Surrogate-model predictions

With ML-HSE06 hybrid DFT, we obtain for the Be_i-K_Hf complex in baddeleyite-type HfO2 (remark: shallow levels aren't counted) an E(-/3-) - E_VBM of 5.09 eV.
With ML-predicted HSE06 hybrid DFT, we obtain for diffusion of the Se_O-Va_O complex in rock-salt MgO (Fm-3m) (doubly positive) a migration barrier of 2.71 eV.
With ML-HSE06 hybrid DFT, we obtain for Be on Ge's site next to Sn on Ge's site in zinc-blende SiGe (F-43m) (an ordered alloy) an Eb (positive means attraction) for Be_Ge′′ + Sn_Ge^{×} ⇌ (Be_Ge–Sn_Ge)′′ of 0.04 eV.
With ML-HSE06 hybrid DFT, we obtain for the W_Zr-Ba_Zr complex in ordered Hf0.5Zr0.5O2 (Pc) (ordered alloy) (remark: shallow levels aren't counted) an E(2-/3-) - E_VBM of 5.07 eV.
Calculations on As on N's site next to Li on Al's site in wurtzite AlN (P63mc) with ML-estimated HSE06 hybrid DFT (remark: shallow levels aren't counted) yield an E(3+/2+) - E_VBM of 0.94 eV.
With ML-r2SCAN meta-GGA, we obtain for Ru migration by the interstitial mechanism in InGaAs2 (P-4m2) (ordered zinc-blende, charge +1) a migration barrier of 0.54 eV.
With ML-estimated HSE06 hybrid DFT, we obtain for the O_i-N_O complex in β-Ga2O3 (C2/m) an Eb (positive means attraction) for neutral pair from neutral constituents of 0.65 eV.
Calculations on the Ta_C-P_C complex in 4H-CSi (P63mc) with ML-predicted HSE06 hybrid DFT (remark: shallow levels aren't counted) yield an E(+/0) - E_VBM of 2.62 eV.
With surrogate HSE06 hybrid DFT, we obtain for the Va_N-Ca_Si complex in β-N4Si3 (P63/m) (remark: shallow levels aren't counted) an E(2-/3-) - E_VBM of 4.72 eV.
With estimated r2SCAN meta-GGA, we obtain for S migration by the interstitial mechanism in LaAlO3 (R-3c) (rhombohedral, charge -2) a migration barrier of 1.25 eV.
Calculations on the Pt_Si-Cl_Si complex in diamond cubic Si (Fd-3m) with estimated HSE06 hybrid DFT yield an Eb (positive means attraction) for Cl_Si^{×} + Pt_Si′ ⇌ (Cl_Si–Pt_Si)′ of 1.91 eV.
With ML-HSE06 hybrid DFT, we obtain for Nb on Mo's site next to interstitial Be in 2H-MoS2 (P63/mmc) an Eb (positive means attraction) for Nb_Mo′ + Be_i^{••} ⇌ (Nb_Mo–Be_i)^{•} of 0.97 eV.
With surrogate HSE06 hybrid DFT, we obtain for the In_Al-C_Al complex in alpha-Al2O3 (R-3c) an Eb (positive means attraction) for C_Al^{•} + In_Al^{×} ⇌ (C_Al–In_Al)^{•} of 0.42 eV.
With ML-predicted HSE06 hybrid DFT, we obtain for the Na_i-Hf_Be complex in wurtzite BeO an Eb (positive means attraction) for neutral pair from neutral constituents of 1.97 eV.
Calculations on the Cu_i-C_P complex in ZB InP with ML-estimated HSE06 hybrid DFT yield an Eb (positive means attraction) for neutral pair from neutral constituents of 1.93 eV.
With ML-estimated HSE06 hybrid DFT, we obtain for diffusion of the Te_S-Va_S complex in zinc-blende SZn (F-43m) (net charge 0) a migration barrier of 2.88 eV.
Calculations on the Co_i-La_Ga complex in wurtzite GaN with surrogate HSE06 hybrid DFT (remark: shallow levels aren't counted) yield an E(3+/2+) - E_VBM of 0.08 eV.
Calculations on the H_i-Lu_Ga complex in cubic AsGa with estimated HSE06 hybrid DFT yield an Eb (positive means attraction) for neutral pair from neutral constituents of 0.29 eV.
Calculations on the Ni_i-Ge_In complex in bixbyite In2O3 (Ia-3) with estimated HSE06 hybrid DFT (remark: shallow levels aren't counted) yield an E_CBM - E(2+/+) of 0.64 eV.
With surrogate HSE06 hybrid DFT, we obtain for the Va_C-F_C complex in cubic diamond (C) an Eb (positive means attraction) for F_C^{••} + Va_C^{×} ⇌ (F_C–Va_C)^{••} of 5.39 eV.
Calculations on diffusion of the Ta_Ga-Va_Ga complex in zinc-blende GaSb (F-43m) (singly negative) with estimated r2SCAN meta-GGA yield a migration barrier of 1.91 eV.
With ML-estimated HSE06 hybrid DFT, we obtain for diffusion of the Ga_O-Va_O complex in tetragonal O2Zr (P42/nmc) (singly negative) a migration barrier of 2.78 eV.
With estimated r2SCAN meta-GGA, we obtain for tungsten hopping between interstitial positions in α-quartz GeO2 (P3121) (net charge +6) a migration barrier of 1.9 eV.
Calculations on the C_P-Ba_Ga complex in cubic GaP with estimated HSE06 hybrid DFT yield an Eb (positive means attraction) for neutral pair from neutral constituents of 1.23 eV.
With surrogate r2SCAN meta-GGA, we obtain for Si migration by the vacancy mechanism in CaF2 (Fm-3m) (fluorite-type, on F's site, paired with a vacancy of F, charge -2) a migration barrier of 2.39 eV.
Calculations on Ca on W's site next to Ge on W's site in 2H-WSe2 (P63/mmc) with ML-HSE06 hybrid DFT (remark: shallow levels aren't counted) yield an E(2-/3-) - E_VBM of 1.29 eV.
Calculations on the P_Si-Be_Si complex in N2OSi2 (Cmc21) with ML-predicted HSE06 hybrid DFT yield an Eb (positive means attraction) for Be_Si′′ + P_Si^{•} ⇌ (Be_Si–P_Si)′ of 1.83 eV.
With surrogate HSE06 hybrid DFT, we obtain for beryllium hopping between interstitial positions in garnet Al5O12Y3 (Ia-3d) (doubly positive) a migration barrier of 0.91 eV.
With estimated HSE06 hybrid DFT, we obtain for the S_N-Ag_B complex in h-BN (P63/mmc) (remark: shallow levels aren't counted) an E(0/-) - E_VBM of 2.1 eV.
With ML-estimated r2SCAN meta-GGA, we obtain for Ge migration by the vacancy mechanism in W (Im-3m) (bcc, on W's site, paired with a vacancy of W) a migration barrier of 2.17 eV.
With ML-estimated HSE06 hybrid DFT, we obtain for the O_Zn-Mg_Zn complex in GaInO4Zn (P2/m) (ordered alloy) an Eb (positive means attraction) for neutral pair from neutral constituents of 0.26 eV.
With ML-estimated HSE06 hybrid DFT, we obtain for the O_i-Cr_i complex in anatase (O2Ti) an Eb (positive means attraction) for Fermi level at the host's own trapped hole's level of -2.25 eV.